Surrogate-model predictions

cubic GaAs, complex of a Na_Ga substitution and Se substituting for As
functional: estimated HSE06
neutral-state association energy: 2.11 eV

monoclinic HfO2 [P21/c], interstitial Cu next to interstitial Hf
functional: ML-HSE06
remark: shallow levels aren't counted
transition level for +3/+2 relative to the VBM: 4.14 eV

HfZrO4 [Pc], nearest-neighbour configuration of substitutional K on the Hf site and the Fe_Hf substitutional defect, an ordered alloy
functional: surrogate HSE06
remark: shallow levels aren't counted
0/-1 level relative to the VBM: 1.09 eV

m-ZrO2, nearest-neighbor pair of an extra, interstitial manganese atom and niobium on the zirconium site
functional: ML-predicted HSE06
binding energy (positive if they attract) (Nb_Zr(0) + Mn_i(0) → Nb_Zr–Mn_i(0)): 0.39 eV

SnO, Co_int in charge state +3, tetragonal
functional: surrogate r2SCAN
rate-limiting migration barrier: 1.02 eV

beta-SiC, Bi_C-Cu_Si pair
functional: surrogate HSE06
remark: shallow levels aren't counted
depth of the +2/+1 level below the CBM: 2.08 eV

c-BN, complex of S at a site normally held by N and Al occupying one B site at nearest-neighbour separation
functional: ML-predicted HSE06
remark: shallow levels aren't counted
thermodynamic charge transition level (+1/-1) from the valence band: 5.79 eV

rhombohedral LaAlO3, nearest-neighbor pair of a N interstitial and Ge on the La site
functional: ML-estimated HSE06
remark: shallow levels aren't counted
+3/+2 level relative to the VBM: 1.34 eV